Estimates, from a fitted model

# ML-estimated E_g [eV]; ML-estimated high-frequency relative permittivity; ML-estimated linear thermal expansion coefficient [10⁻⁶/K]; ML-estimated thermal conductivity [W/(m K)]
Cd$_{4}$Sb$_{2}$I$_{2.7}$Cl$_{0.3}$: 1.79 7.4 20.3 0.56
WSe1.85S0.15: 1.64 12.3 8.2 22.5
SrTiGe2O7: 3.94 3.49 5.8 2.00
NaNdTe$_{3}$: 0.75 9.9 19.6 3.18
KYbO$_{2}$: 4.47 3.35 13.6 4.29
RhH$_{18}$S$_{2}$CCl$_{3}$O$_{14}$: 3.21 2.52 27.2 1.40
TlSbSe$_{1.85}$S$_{0.15}$: 1.05 12.6 19.8 0.52
Ta3FeO6: 0.61 8.2 6.6 3.18